Surrogate-model predictions

1. BaAg₅(0001) on top of Ti₃Al(0001): estimated r²SCAN+rVV10 work of separation 2.87 J/m²
2. Hf₅Ge₃(0001) on top of InP(111)A: estimated r²SCAN+rVV10 (remark: this method failed a lab check: work of separation) work of separation 2.61 J/m²
3. Cmcm ZrSi2(010) on P-3m1 Ge2Sb2Te5(0001): estimated r²SCAN+rVV10 (remark: this method failed a lab check: work of separation) work of separation 1.65 J/m²
4. NiSb(101̄0) on top of Nb₅Si₃(100): estimated r²SCAN+rVV10 work of separation 2.65 J/m²
5. TmIn₃(110) on top of TiH₂(101): estimated r²SCAN+rVV10 work of separation 1.57 J/m²
6. WB(001) on top of Na(110): estimated r²SCAN+rVV10 work of separation 1.63 J/m²
7. ErMg(100) on top of PdCoO₂(011̄2): estimated r²SCAN+rVV10 work of separation 4.04 J/m²
8. R-3m Bi2Te2S(0001) on Pnma GeS(001): estimated r²SCAN+rVV10 work of separation 0.22 J/m²
9. CaIn₂P₂(0001) on top of Cs₂S₃(110): estimated r²SCAN+rVV10 work of separation 0.62 J/m²
10. PrOI(001) on top of Cu₂CdSnS₄(001): estimated r²SCAN+rVV10 work of separation 0.3 J/m²
11. RuB₂(110) on top of SrPd₂(110): estimated r²SCAN+rVV10 work of separation 3.35 J/m²
12. YPt₃(100) on top of Ru₄Si₃(001): estimated r²SCAN+rVV10 work of separation 3.95 J/m²